{"compound": "Ni3Si(111) (Pm-3m)/ZrMo2O8(001) (C2/c)", "method": "ML-r2SCAN+rVV10", "remark": "this method failed a lab check", "work of separation [J/m²]": 1.35}
{"compound": "I41md TaP(001) on I41/a SrWO4(112)", "method": "ML-r2SCAN+rVV10", "remark": "this method failed a lab check", "work of separation [J/m²]": 2.05}
{"compound": "Cu(111) (Fm-3m)/InP(100) (F-43m), fit 2", "method": "ML-r2SCAN+rVV10", "remark": "this method failed a lab check", "work of separation [J/m²]": 2.14}
{"compound": "Pm-3m Cu3Au(110) on Pnma Sb2S3(101)", "method": "ML-r2SCAN+rVV10", "remark": "this method failed a lab check", "work of separation [J/m²]": 1.39}
{"compound": "Cmcm SrSn(010) on Pnma MoO3(100)", "method": "ML-r2SCAN+rVV10", "remark": "this method failed a lab check", "work of separation [J/m²]": 1.77}
{"compound": "WC(10-10) (P-6m2)/ZnAl2O4(110) (Fd-3m), fit 4", "method": "ML-r2SCAN+rVV10", "remark": "this method failed a lab check", "work of separation [J/m²]": 1.21}
{"compound": "Fm-3m Pb(110) on P63/mmc PtSb(10-10)", "method": "ML-r2SCAN+rVV10", "remark": "this method failed a lab check", "work of separation [J/m²]": 1.12}
{"compound": "P63/mmc Sm(0001) on P-31m Li2ZrF6(10-10)", "method": "ML-r2SCAN+rVV10", "remark": "this method failed a lab check", "work of separation [J/m²]": 0.65}
{"compound": "Fm-3m Al(111) on Fm-3m K2SnCl6(100), fit 2", "method": "ML-r2SCAN+rVV10", "remark": "this method failed a lab check", "work of separation [J/m²]": 0.12}
{"compound": "TlErS2(0001) (R-3m)/LiH(100) (Fm-3m)", "method": "ML-r2SCAN+rVV10", "remark": "this method failed a lab check", "work of separation [J/m²]": 0.12}
{"compound": "Cu2ZnSnS4(001) (I-4)/TbVO4(100) (I41/amd)", "method": "ML-r2SCAN+rVV10", "remark": "this method failed a lab check", "work of separation [J/m²]": 0.67}
{"compound": "InGaN2(100) (Pmc21) [wurtzite (11-20)]/LuNbO4(110) (C2/c)", "method": "ML-r2SCAN+rVV10", "remark": "this method failed a lab check", "work of separation [J/m²]": 1.56}
{"compound": "Pd3Te2(010) (Cmcm)/Ni3B(011) (Pnma)", "method": "ML-r2SCAN+rVV10", "remark": "this method failed a lab check", "work of separation [J/m²]": 2.91}
{"compound": "SrTiO3(100) (Pm-3m)/SiC(100) (F-43m), fit 2", "method": "ML-r2SCAN+rVV10", "remark": "this method failed a lab check", "work of separation [J/m²]": 2.88}
{"compound": "BaSb2O6(10-12) (P-31m)/La2Zr2O7(110) (Fd-3m)", "method": "ML-r2SCAN+rVV10", "remark": "this method failed a lab check", "work of separation [J/m²]": 1.19}
{"compound": "Mo(100) (Im-3m)/Y2BiO2(103) (I4/mmm)", "method": "ML-r2SCAN+rVV10", "remark": "this method failed a lab check", "work of separation [J/m²]": 2.27}
{"compound": "NaF(100) (Fm-3m)/KAgO(101) (I4/mmm)", "method": "ML-r2SCAN+rVV10", "remark": "this method failed a lab check", "work of separation [J/m²]": 0.28}
{"compound": "LaN(100) (Fm-3m)/CoCr2O4(111) (Fd-3m)", "method": "ML-r2SCAN+rVV10", "remark": "this method failed a lab check", "work of separation [J/m²]": 1.74}
{"compound": "SrTiO3(100) (Pm-3m)/KNdS2(10-14) (R-3m)", "method": "ML-r2SCAN+rVV10", "remark": "this method failed a lab check", "work of separation [J/m²]": 1.35}
{"compound": "Lu2Si2O7(010) (C2/m)/SnO2(110) (P42/mnm)", "method": "ML-r2SCAN+rVV10", "remark": "this method failed a lab check", "work of separation [J/m²]": 1.21}
{"compound": "WC(11-20) (P-6m2)/SrCl2(110) (Fm-3m)", "method": "ML-r2SCAN+rVV10", "remark": "this method failed a lab check", "work of separation [J/m²]": 0.87}
{"compound": "MnTe(11-20) (P63/mmc)/Hf3Ge2(100) (P4/mbm)", "method": "ML-r2SCAN+rVV10", "remark": "this method failed a lab check", "work of separation [J/m²]": 2.09}
{"compound": "Fe3Al2Si4(001) (Cmcm)/CdS(100) (F-43m)", "method": "ML-r2SCAN+rVV10", "remark": "this method failed a lab check", "work of separation [J/m²]": 2.05}
{"compound": "LaRh(010) (Cmcm)/BaHI(001) (P4/nmm)", "method": "ML-r2SCAN+rVV10", "remark": "this method failed a lab check", "work of separation [J/m²]": 0.35}